Cs3LiSe2 in R-3c, neutral Li vacancy, Li-rich | ML-r2SCAN+rVV10 | energy of formation 2.7 eV
Pt2In3V in R-3m, neutral Vac_V, μ_V at the V-rich limit | ML-r2SCAN | energy of formation 1.2 eV
Na3CoSiSe4 in P21/c | ML-r2SCAN+rVV10 | effective hole mass 6 m0
Ru3Ga on top of amorphous SiO2 | ML-r2SCAN (remark: a learned potential made the glass; this method failed a lab check) | effective work function 4.4 eV
Sc3Ir4Al in Pmmm | ML-r2SCAN | bulk modulus K 193 GPa
BaLa4 in I4/mmm | ML-r2SCAN | plasma frequency ωp 2.4 eV
C11H19NO in P-1 | ML-r2SCAN | Tr(κL)/3 of the isotopically pure material at 300 K (BTE, r2SCAN functional) 1.6 W/m-K
MgSi2Se5 in Cmcm | ML-DD-RSH-CAM with spin-orbit coupling | predicted band-gap energy 3.1 eV
junction between In0.1875Al0.8125As0.4375Sb0.5625 and InAlP (25% In) on a (001) GaAs substrate | ML-HSE06 + spin-orbit coupling (remark: this method failed a lab check) | conduction band offset Ec(second layer) − Ec(first layer) -0.1 eV
junction between In0.375Al0.4375Ga0.1875N and In0.125Al0.4375Ga0.4375N on a (0001) Al0.5Ga0.5N substrate | ML-HSE06 + spin-orbit coupling (remark: this method failed a lab check) | conduction band offset Ec(second layer) − Ec(first layer) 0.7 eV
junction between GeSn (9.375% Sn) and SiGe (59.375% Ge) on a (001) Si substrate | ML-HSE06 + spin-orbit coupling (remark: this method failed a lab check) | valence band offset Ev(first layer) − Ev(second layer) 0.6 eV
Fe(110) on CaO(110) (rock salt structure) | ML-r2SCAN+rVV10 (remark: this method failed a lab check) | ideal work of separation (W_sep) 1.9 J/m2
Nb2C in Pnma | ML-r2SCAN | bulk modulus K 240 GPa
In0.875Al0.125As0.875P0.125/In0.5625Al0.4375As on InAs(001) | ML-HSE06 + spin-orbit coupling (remark: this method failed a lab check) | conduction band offset Ec(second layer) − Ec(first layer) 0.3 eV
Li4TeS in P4/mmm | ML-r2SCAN | bulk modulus K 33 GPa
junction between Ba0.5Sr0.5TiO3 and BiAl0.25Y0.75O3 on a (001) K0.5Na0.5TaO3 substrate | an ML model of a dielectric-dependent hybrid + spin-orbit coupling (remark: this method failed a lab check) | valence band offset Ev(first layer) − Ev(second layer) -0.8 eV
Ga3Zn2Sr in P6/mmm | ML-r2SCAN | plasma frequency ωp 7.1 eV
Pt3Mg on top of amorphous HfO2, with 7 O/nm² at the interface | ML-r2SCAN (remark: a learned potential made the glass) | work of separation W_sep without relaxation 3.4 J/m2
Ta2ZrScN4 in P-3m1, (10-10) facet | ML-r2SCAN | surface energy per unit area 2.2 J/m2
ZrSnS3 in Pnma, interstitial Pt | an ML model of the study of a defect (r2SCAN+rVV10, against HSE06's band edges) (remark: further charges may be stable) | defect formation energy at mid-gap under the most favorable growth conditions 1.5 eV
InSc3Rb2Sb2S16 in P1 | ML-HSE06 | predicted band-gap energy 2.7 eV
Ba2Ca4As3C3 in P4/mmm, (100) surface | ML-r2SCAN+rVV10 | surface energy per unit area 0.7 J/m2
Bi2Sr4O9 in Cmmm | ML-r2SCAN | αV/3 at 300 K 9 ×10⁻⁶ K⁻¹
Au2Pt in P-3m1, (0001) facet | ML-RPBE | hydrogen adsorption energy calculated with the RPBE functional 0.3 eV
Ga12Tb3LaO24 in Cmc21 | ML-r2SCAN | me* 0.4 m0
ZnTi2N MAX phase, interstitial zinc (Zn_i) diffusion, path: the easiest | ML-r2SCAN on a learned potential's paths | diffusion energy barrier 0.1 eV
film of Li2CN2 (100) [I4/mmm] on Bi2Te2Se (0001) [R-3m] | ML-r2SCAN+rVV10 with HSE06 band edges | valence band offset Ev(film) − Ev(substrate) -0.3 eV
Hf2Ni2GaSb in I-42d | ML-r2SCAN | me* 0.6 m0
BiGa3Nd2Te2 in P3m1 | ML-r2SCAN | bulk modulus K 49 GPa
Ra2Ta2O7 in Cmc21 | ML-r2SCAN (remark: without LO-TO splitting) | top zone-centre optical mode 858 cm^-1
RbVO3 in Pbcm | ML-r2SCAN (remark: without LO-TO splitting) | top zone-centre optical mode 990 cm^-1
NiAl (111) [Pm-3m]/K2O (110) [Fm-3m] junction | ML-r2SCAN+rVV10 (remark: this method failed a lab check) | separation work 1.8 J/m2